Surrogate-model predictions

{"compound": "SiC(110) (F-43m) covered by LiO(11-20)", "method": "ML-r2SCAN+rVV10", "work of separation (WoS) [J/m^2]": 2.41}
{"compound": "Dy2O3(110) covered by Ir2Si(010)", "method": "ML-r2SCAN+rVV10", "remark": "this method failed a lab check: work of separation", "work of separation (WoS) [J/m^2]": 1.69}
{"compound": "Cmcm YGe(111) on Pnma ZrGe(010)", "method": "ML-r2SCAN+rVV10", "work of separation (WoS) [J/m^2]": 1.97}
{"compound": "P63/mmc Mg(10-11) on I-42d SiO2(101)", "method": "ML-r2SCAN+rVV10", "remark": "this method failed a lab check: work of separation", "work of separation (WoS) [J/m^2]": 2.18}
{"compound": "Ga(111) covered by Ag3Sn(100)", "method": "ML-r2SCAN+rVV10", "work of separation (WoS) [J/m^2]": 1.49}
{"compound": "NiPS3(001) covered by CuAu3(110)", "method": "ML-r2SCAN+rVV10", "remark": "this method failed a lab check: work of separation", "work of separation (WoS) [J/m^2]": 0.86}
{"compound": "Cmcm ZrSi2(021) on F-43m ZnSe(110)", "method": "ML-r2SCAN+rVV10", "remark": "this method failed a lab check: work of separation", "work of separation (WoS) [J/m^2]": 0.75}
{"compound": "TaNi2(110) covered by Ir2P(100)", "method": "ML-r2SCAN+rVV10", "work of separation (WoS) [J/m^2]": 5.62}
{"compound": "BAs(110) covered by PbTe(110)", "method": "ML-r2SCAN+rVV10", "work of separation (WoS) [J/m^2]": 0.95}
{"compound": "MnPt(001) covered by NdHg(100)", "method": "ML-r2SCAN+rVV10", "work of separation (WoS) [J/m^2]": 2.9}
{"compound": "PrN(100) covered by NaHoS2(10-14)", "method": "ML-r2SCAN+rVV10", "work of separation (WoS) [J/m^2]": 0.91}
{"compound": "Fe2O3(01-12) covered by Si(110)", "method": "ML-r2SCAN+rVV10", "work of separation (WoS) [J/m^2]": 2.13}